Surrogate-model predictions

According to estimated HSE06, a Cl$_{\mathrm{O}}$-Be$_{\mathrm{Al}}$ pair in alpha-Al$_{2}$O$_{3}$ (R$\bar{3}$c, No. 167) (remark: shallow levels aren't counted) has a trap level E$_{t}$ − E$_{v}$ (3+/2+) of 0.04 eV.
At the surrogate r²SCAN level, Va$_{\mathrm{Si}}$-mediated Fe$_{\mathrm{Si}}$ diffusion in 4H-CSi (-1 charge state) shows a migration barrier of 3.51 eV.
At the ML-predicted HSE06 level, a Sc$_{\mathrm{Ga}}$-Sb$_{\mathrm{Zn}}$ pair in GaInO$_{4}$Zn (P2/m, No. 10) (alloy with ordered site occupancy) shows a complex binding energy (> 0 is attractive) for neutral defects of 0.12 eV.
At the ML-estimated HSE06 level, Al on Ga's site next to interstitial Cr in beta-Ga2O3 (C2/m) (remark: shallow levels aren't counted) shows a trap level E$_{t}$ − E$_{v}$ (+/0) of 3.8 eV.
At the surrogate r²SCAN level, Va$_{\mathrm{Ta}}$-mediated La$_{\mathrm{Ta}}$ diffusion in rock-salt CTa shows a migration barrier of 5.16 eV.
At the estimated HSE06 level, a Co$_{\mathrm{i}}$-Va$_{\mathrm{La}}$ pair in rhombohedral AlLaO$_{3}$ (R$\bar{3}$c, No. 167) (remark: shallow levels aren't counted) shows a trap level E$_{t}$ − E$_{v}$ (2-/3-) of 4.89 eV.
At the ML-estimated HSE06 level, a Mg$_{\mathrm{Zn}}$-Ge$_{\mathrm{Zn}}$ pair in OZn shows a complex binding energy (> 0 is attractive) for Ge$_{\mathrm{Zn}}^{0}$ + Mg$_{\mathrm{Zn}}^{0}$ ⇌ (Ge$_{\mathrm{Zn}}$–Mg$_{\mathrm{Zn}}$)$^{0}$ of -0.01 eV.
At the surrogate HSE06 level, a Cd$_{\mathrm{Hf}}$-Br$_{\mathrm{O}}$ pair in ferroelectric orthorhombic HfO$_{2}$ shows a complex binding energy (> 0 is attractive) for Br$_{\mathrm{O}}^{+}$ + Cd$_{\mathrm{Hf}}^{2-}$ ⇌ (Br$_{\mathrm{O}}$–Cd$_{\mathrm{Hf}}$)$^{-}$ of 1.14 eV.
At the ML-HSE06 level, B on Ge's site next to interstitial Mn in diamond-cubic Ge (Fd-3m) (remark: shallow levels aren't counted) shows a trap level E$_{t}$ − E$_{v}$ (+/0) of 0.47 eV.
According to surrogate HSE06, Pd diffusing interstitially in rhombohedral LiO$_{3}$Ta (+2 charge state) has a migration barrier of 1.96 eV.
According to estimated HSE06, C on Si's site next to vanadium (V, which isn't a vacancy) on Si's site in zinc-blende SiGe (F-43m) (an ordered alloy) (remark: shallow levels aren't counted) has a trap depth E$_{c}$ − E$_{t}$ (+/0) of 1.01 eV.
At the ML-predicted HSE06 level, a Cr$_{\mathrm{i}}$-Fe$_{\mathrm{Al}}$ pair in AlN shows a complex binding energy (> 0 is attractive) for Fe$_{\mathrm{Al}}^{-}$ + Cr$_{\mathrm{i}}^{0}$ ⇌ (Fe$_{\mathrm{Al}}$–Cr$_{\mathrm{i}}$)$^{-}$ of 1.05 eV.
According to surrogate HSE06, a Cu$_{\mathrm{i}}$-Mg$_{\mathrm{Ga}}$ pair in GaN (remark: shallow levels aren't counted) has a trap level E$_{t}$ − E$_{v}$ (+/0) of 1.2 eV.
According to estimated HSE06, Ga on Sr's site next to interstitial Mn in tetragonal SrTiO3 (I4/mcm) has a complex binding energy (> 0 is attractive) for Ga$_{\mathrm{Sr}}^{+}$ + Mn$_{\mathrm{i}}^{0}$ ⇌ (Ga$_{\mathrm{Sr}}$–Mn$_{\mathrm{i}}$)$^{+}$ of 0.67 eV.
At the surrogate HSE06 level, N on O's site next to Zn on Zr's site in HfZrO4 (Pc) (an ordered alloy) (remark: shallow levels aren't counted) shows a trap depth E$_{c}$ − E$_{t}$ (+/-) of 3.13 eV.
According to surrogate HSE06, N on Se's site next to P on Se's site in 2H-WSe2 (P63/mmc) has a complex binding energy (> 0 is attractive) for N$_{\mathrm{Se}}^{-}$ + P$_{\mathrm{Se}}^{-}$ ⇌ (N$_{\mathrm{Se}}$–P$_{\mathrm{Se}}$)$^{2-}$ of -0.21 eV.
At the ML-estimated HSE06 level, a Va$_{\mathrm{O}}$-Te$_{\mathrm{O}}$ pair in wurtzite BeO (P6$_{3}$mc, No. 186) (remark: shallow levels aren't counted) shows a trap depth E$_{c}$ − E$_{t}$ (-/2-) of 1.7 eV.
According to surrogate HSE06, a Li$_{\mathrm{i}}$-Li$_{\mathrm{i}}$ pair in Si has a complex binding energy (> 0 is attractive) for p-type limit, E$_{F}$ = E$_{v}$ of -0.39 eV.
At the ML-estimated HSE06 level, vanadium (V, which isn't a vacancy) on C's site next to interstitial C in C (Fd-3m) shows a complex binding energy (> 0 is attractive) for vanadium$_{\mathrm{C}}^{0}$ + C$_{\mathrm{i}}^{0}$ ⇌ (vanadium$_{\mathrm{C}}$–C$_{\mathrm{i}}$)$^{0}$ of 3.48 eV.
According to estimated HSE06, a W$_{\mathrm{Zr}}$-La$_{\mathrm{Zr}}$ pair in monoclinic O$_{2}$Zr has a complex binding energy (> 0 is attractive) for La$_{\mathrm{Zr}}^{-}$ + W$_{\mathrm{Zr}}^{2+}$ ⇌ (La$_{\mathrm{Zr}}$–W$_{\mathrm{Zr}}$)$^{+}$ of 0.67 eV.
According to ML-HSE06, a S$_{\mathrm{O}}$-N$_{\mathrm{O}}$ pair in cuprite Cu$_{2}$O has a complex binding energy (> 0 is attractive) for neutral defects of 0.2 eV.
According to estimated HSE06, a Te$_{\mathrm{O}}$-Ge$_{\mathrm{In}}$ pair in cubic In$_{2}$O$_{3}$ has a complex binding energy (> 0 is attractive) for neutral defects of 0.61 eV.
According to ML-HSE06, interstitial Be next to interstitial H in cubic Sc2O3 (Ia-3) (remark: shallow levels aren't counted) has a trap depth E$_{c}$ − E$_{t}$ (+/-) of 0.5 eV.
At the estimated HSE06 level, a Te$_{\mathrm{O}}$-P$_{\mathrm{Si}}$ pair in α-quartz O$_{2}$Si (remark: shallow levels aren't counted) shows a trap level E$_{t}$ − E$_{v}$ (+/-) of 5.43 eV.
At the ML-estimated HSE06 level, Be on Sn's site next to Be on Sn's site in α-SnO (P4/nmm) shows a complex binding energy (> 0 is attractive) for neutral defects of 0.36 eV.
At the ML-estimated HSE06 level, a C$_{\mathrm{B}}$-Al$_{\mathrm{B}}$ pair in cubic AsB (F$\bar{4}$3m, No. 216) shows a complex binding energy (> 0 is attractive) for n-type limit, E$_{F}$ = E$_{c}$ of 0.25 eV.
According to ML-predicted HSE06, a Co$_{\mathrm{i}}$-Zn$_{\mathrm{Y}}$ pair in cubic O$_{3}$Y$_{2}$ (Ia$\bar{3}$, No. 206) has a complex binding energy (> 0 is attractive) for Zn$_{\mathrm{Y}}^{-}$ + Co$_{\mathrm{i}}^{0}$ ⇌ (Zn$_{\mathrm{Y}}$–Co$_{\mathrm{i}}$)$^{-}$ of 0.75 eV.
According to ML-estimated HSE06, a Nb$_{\mathrm{Ce}}$-Mg$_{\mathrm{Ce}}$ pair in cubic CeO$_{2}$ has a complex binding energy (> 0 is attractive) for Mg$_{\mathrm{Ce}}^{+}$ + Nb$_{\mathrm{Ce}}^{+}$ ⇌ (Mg$_{\mathrm{Ce}}$–Nb$_{\mathrm{Ce}}$)$^{2+}$ of 0.45 eV.
At the estimated r²SCAN level, Va$_{\mathrm{Cd}}$-mediated W$_{\mathrm{Cd}}$ diffusion in CdTe (neutral) shows a migration barrier of 1.79 eV.
At the ML-HSE06 level, C on O's site next to Ta on La's site in hexagonal La2O3 (P-3m1) (remark: shallow levels aren't counted) shows a trap level E$_{t}$ − E$_{v}$ (2+/+) of 2.98 eV.
According to ML-HSE06, a Cl$_{\mathrm{i}}$-F$_{\mathrm{O}}$ pair in tetragonal GeO$_{2}$ (remark: shallow levels aren't counted) has a trap level E$_{t}$ − E$_{v}$ (2+/0) of 2.42 eV.
According to estimated HSE06, Al on Zn's site next to interstitial Ni in zinc-blende ZnS (F-43m) has a complex binding energy (> 0 is attractive) for Al$_{\mathrm{Zn}}^{+}$ + Ni$_{\mathrm{i}}^{2+}$ ⇌ (Al$_{\mathrm{Zn}}$–Ni$_{\mathrm{i}}$)$^{3+}$ of -1.06 eV.